Machine-learning estimates, not calculations

We ran surrogate HSE06 on an O atom occupying a Te site next to an Y_Cd substitution in zinc-blende CdTe (F-43m) and found that its binding energy (Fermi level at the conduction band's bottom) is 0.37 eV. When Sn on B's site next to interstitial Li in h-BN (P63/mmc) is calculated with ML-estimated HSE06, the binding energy (positive if they attract) (Fermi level at mid-gap) is 0.86 eV. When a complex of an extra, interstitial Cl atom and a F interstitial in bixbyite In2O3 is calculated with ML-predicted HSE06, the binding energy of the neutral pair is 2.32 eV. We ran ML-estimated HSE06 on Ni at an interstitial site directly beside Pt at a site normally held by Ge in Ge-I (remark: shallow levels aren't counted) and found that its transition level above valence band (0/-1) is 0.41 eV. When the As_Si-Sb_Si pair in α-quartz SiO2 (P3221) is calculated with ML-estimated HSE06 (remark: shallow levels aren't counted), the ε(0/-2) above the valence band maximum is 5.68 eV. When the nearest-neighbour pair of substitutional P on the Hf site and I occupying one O site in HfZrO4 (Pc) (an ordered alloy) is calculated with surrogate HSE06, the binding energy (positive if they attract) (I_O(+1) + P_Hf(-1) → I_O–P_Hf(0)) is 1.57 eV. We ran surrogate r2SCAN on Fe on the Ge site paired with a Ge vacancy with charge 0 in GeO2 (rutile) and found that its migration barrier is 2.98 eV. When Co in interstitial configuration carrying total charge +2 in Ga2O3 (C2/m) (β-phase) is calculated with surrogate r2SCAN, the long-range migration barrier is 0.28 eV.